Estimated by a model fitted to DFT

Crystal & Theory & Remark & Result \\
\hline
R$\bar{3}$m HgIn(11$\bar{2}$0)/F$\bar{4}$3m CdSe(110) stack & ML-predicted r2SCAN+rVV10 & this method failed a lab check: work of separation & work of interfacial separation 0.57 J m⁻² \\
Fm-3m CoSi2(111) on Pm-3m Fe4N(100) & ML-predicted r2SCAN+rVV10 & - & work of interfacial separation 4.17 J m⁻² \\
P63/m Nb3S4(10-10) on Fm-3m Li3Sb(110) & ML-predicted r2SCAN+rVV10 & this method failed a lab check: work of separation & work of interfacial separation 1.22 J m⁻² \\
Fm-3m Al(100) on F-43m NbRuSb(110) & ML-predicted r2SCAN+rVV10 & this method failed a lab check: work of separation & work of interfacial separation 2.65 J m⁻² \\
P4/nmm ZrSiS(001)/P6$_{3}$mc InN(0001)B stack & ML-predicted r2SCAN+rVV10 & this method failed a lab check: work of separation & work of interfacial separation 1.01 J m⁻² \\
niobium monoxide-structured NbO(110)/NiAl(110) interface & ML-predicted r2SCAN+rVV10 & this method has passed no lab check, and failed one on pairs that react & work of separation (WoS) 2.75 J m⁻² \\
Pm-3m Fe4N(111) on P6/mmm TaB2(0001) & ML-predicted r2SCAN+rVV10 & - & work of interfacial separation 5.13 J m⁻² \\
I41/amd YSi2(001) on R-3m MgB9N(0001) & ML-predicted r2SCAN+rVV10 & this method failed a lab check: work of separation & work of interfacial separation 2.24 J m⁻² \\
P4/mmm NbRu(101) on P42/mnm ZnSb2O6(100) & ML-predicted r2SCAN+rVV10 & this method failed a lab check: work of separation & work of interfacial separation 4.45 J m⁻² \\
P6$_{3}$/mcm Hf$_{5}$Ge$_{3}$(10$\bar{1}$0)/Cmcm ZrSi(010) stack & ML-predicted r2SCAN+rVV10 & - & work of interfacial separation 3.57 J m⁻² \\
P42/nmc ZrO2(100) on C2/m SrBi2O4(100) & ML-predicted r2SCAN+rVV10 & - & work of interfacial separation 0.88 J m⁻² \\
P6$_{3}$/mmc Ti$_{3}$AlC$_{2}$(0001)/I$\bar{4}$2d ZnGeP$_{2}$(101) stack & ML-predicted r2SCAN+rVV10 & this method failed a lab check: work of separation & work of interfacial separation 3.16 J m⁻² \\
Pm$\bar{3}$m NbRh$_{3}$(100)/Fm$\bar{3}$m YH$_{2}$(111) stack & ML-predicted r2SCAN+rVV10 & - & work of interfacial separation 2.91 J m⁻² \\
orthorhombic perovskite-structured NaTaO$_{3}$(001)/Pt(001) interface & ML-predicted r2SCAN+rVV10 & this method failed a lab check: a work of adhesion's change between two substrates & work of separation (WoS) 1.14 J m⁻² \\
Pm$\bar{3}$m Sr$_{3}$SnO(100)/P$\bar{3}$m1 CaMg$_{2}$As$_{2}$(0001) stack & ML-predicted r2SCAN+rVV10 & this method failed a lab check: work of separation & work of interfacial separation 1.07 J m⁻² \\
Pm$\bar{3}$m MgPd(110)/Ibam SiSe$_{2}$(110) stack & ML-predicted r2SCAN+rVV10 & this method failed a lab check: work of separation & work of interfacial separation 0.46 J m⁻² \\